{"compound": "SbV–a-Al₂O₃ interface", "method": "ML-DFT (r2SCAN)", "remark": "a learned potential made the glass", "work of separation with slabs frozen at the interface geometry [J m-2]": 0.28}
{"compound": "TcZr₃–a-HfO₂ interface", "method": "ML-DFT (r2SCAN)", "remark": "a learned potential made the glass", "work of separation with slabs frozen at the interface geometry [J m-2]": 3.46}
{"compound": "Ba₃W–a-ZrO₂ interface", "method": "ML-DFT (r2SCAN)", "remark": "a learned potential made the glass", "work of separation with slabs frozen at the interface geometry [J m-2]": 2.93}
{"compound": "Al₃Ba–a-HfO₂ interface", "method": "ML-DFT (r2SCAN)", "remark": "a learned potential made the glass", "work of separation with slabs frozen at the interface geometry [J m-2]": 1.75}
{"compound": "crystalline NbN–a-SiO₂ interface", "method": "ML-DFT (r2SCAN)", "remark": "a learned potential made the glass", "work of separation with slabs frozen at the interface geometry [J m-2]": 1.10}
{"compound": "Cr3Rh on amorphous SiO2", "method": "ML-DFT (r2SCAN)", "remark": "a learned potential made the glass", "work of separation with slabs frozen at the interface geometry [J m-2]": 1.21}
{"compound": "crystalline TaN–a-HfSiO₄ interface", "method": "ML-DFT (r2SCAN)", "remark": "a learned potential made the glass", "work of separation with slabs frozen at the interface geometry [J m-2]": 0.75}
{"compound": "largely disordered OsHf on amorphous ZrO2 with 2 O/nm² between them", "method": "ML-DFT (r2SCAN)", "remark": "a learned potential made the glass", "work of separation with slabs frozen at the interface geometry [J m-2]": 4.74}
{"compound": "crystalline IrNb–a-HfO₂ interface, with 7 O/nm² at the interface", "method": "ML-DFT (r2SCAN)", "remark": "a learned potential made the glass", "work of separation with slabs frozen at the interface geometry [J m-2]": 3.63}
{"compound": "crystalline Nb₃TiMg₄–a-ZrO₂ interface", "method": "ML-DFT (r2SCAN)", "remark": "a learned potential made the glass", "work of separation with slabs frozen at the interface geometry [J m-2]": 2.88}
{"compound": "crystalline Ir₃MoC₄–a-ZrO₂ interface", "method": "ML-DFT (r2SCAN)", "remark": "a learned potential made the glass", "work of separation with slabs frozen at the interface geometry [J m-2]": 1.90}
{"compound": "PdLa on amorphous SiO2", "method": "ML-DFT (r2SCAN)", "remark": "a learned potential made the glass", "work of separation with slabs frozen at the interface geometry [J m-2]": 2.04}
{"compound": "Mn₃Hf–a-Al₂O₃ interface", "method": "ML-DFT (r2SCAN)", "remark": "a learned potential made the glass", "work of separation with slabs frozen at the interface geometry [J m-2]": 3.03}
{"compound": "crystalline AlCr–a-ZrO₂ interface, with 2 O/nm² at the interface", "method": "ML-DFT (r2SCAN)", "remark": "a learned potential made the glass", "work of separation with slabs frozen at the interface geometry [J m-2]": 3.05}
{"compound": "Tl3In on amorphous Al2O3", "method": "ML-DFT (r2SCAN)", "remark": "a learned potential made the glass", "work of separation with slabs frozen at the interface geometry [J m-2]": 0.31}
{"compound": "crystalline Zr3WC4 on amorphous Al2O3 with 4.5 O/nm² between them", "method": "ML-DFT (r2SCAN)", "remark": "a learned potential made the glass", "work of separation with slabs frozen at the interface geometry [J m-2]": 2.52}
{"compound": "largely disordered AuTl on amorphous HfO2", "method": "ML-DFT (r2SCAN)", "remark": "a learned potential made the glass", "work of separation with slabs frozen at the interface geometry [J m-2]": 0.40}
{"compound": "Ag₃Pt–a-Al₂O₃ interface, with 2 O/nm² at the interface", "method": "ML-DFT (r2SCAN)", "remark": "a learned potential made the glass", "work of separation with slabs frozen at the interface geometry [J m-2]": 1.71}
{"compound": "crystalline CaCN₂–a-ZrO₂ interface, with 7 O/nm² at the interface", "method": "ML-DFT (r2SCAN)", "remark": "a learned potential made the glass", "work of separation with slabs frozen at the interface geometry [J m-2]": 3.46}
{"compound": "Hf₃Mn–a-HfO₂ interface", "method": "ML-DFT (r2SCAN)", "remark": "a learned potential made the glass", "work of separation with slabs frozen at the interface geometry [J m-2]": 3.79}
{"compound": "crystalline TaWN₂–a-ZrO₂ interface", "method": "ML-DFT (r2SCAN)", "remark": "a learned potential made the glass", "work of separation with slabs frozen at the interface geometry [J m-2]": 1.37}
{"compound": "Ru₃Sr–a-Al₂O₃ interface, with 7 O/nm² at the interface", "method": "ML-DFT (r2SCAN)", "remark": "a learned potential made the glass", "work of separation with slabs frozen at the interface geometry [J m-2]": 2.20}
{"compound": "W3Al on amorphous ZrO2 with 2 O/nm² between them", "method": "ML-DFT (r2SCAN)", "remark": "a learned potential made the glass", "work of separation with slabs frozen at the interface geometry [J m-2]": 3.25}
{"compound": "largely disordered Pt₃Sr–a-ZrO₂ interface, with 7 O/nm² at the interface", "method": "ML-DFT (r2SCAN)", "remark": "a learned potential made the glass", "work of separation with slabs frozen at the interface geometry [J m-2]": 3.01}
{"compound": "largely disordered NiZr–a-HfSiO₄ interface", "method": "ML-DFT (r2SCAN)", "remark": "a learned potential made the glass", "work of separation with slabs frozen at the interface geometry [J m-2]": 2.91}
{"compound": "ReIr–a-HfO₂ interface", "method": "ML-DFT (r2SCAN)", "remark": "a learned potential made the glass", "work of separation with slabs frozen at the interface geometry [J m-2]": 2.29}
{"compound": "FeNi–a-ZrO₂ interface", "method": "ML-DFT (r2SCAN)", "remark": "a learned potential made the glass", "work of separation with slabs frozen at the interface geometry [J m-2]": 1.96}
{"compound": "CrMg–a-Al₂O₃ interface", "method": "ML-DFT (r2SCAN)", "remark": "a learned potential made the glass", "work of separation with slabs frozen at the interface geometry [J m-2]": 1.62}
{"compound": "crystalline Ti₃MoC₄–a-HfO₂ interface", "method": "ML-DFT (r2SCAN)", "remark": "a learned potential made the glass", "work of separation with slabs frozen at the interface geometry [J m-2]": 1.43}
{"compound": "PbSi on amorphous ZrO2", "method": "ML-DFT (r2SCAN)", "remark": "a learned potential made the glass", "work of separation with slabs frozen at the interface geometry [J m-2]": 0.60}
{"compound": "crystalline Hf₃ZrN₄–a-ZrO₂ interface, with 2 O/nm² at the interface", "method": "ML-DFT (r2SCAN)", "remark": "a learned potential made the glass", "work of separation with slabs frozen at the interface geometry [J m-2]": 4.70}
{"compound": "Mg₃Si–a-SiO₂ interface", "method": "ML-DFT (r2SCAN)", "remark": "a learned potential made the glass", "work of separation with slabs frozen at the interface geometry [J m-2]": 1.30}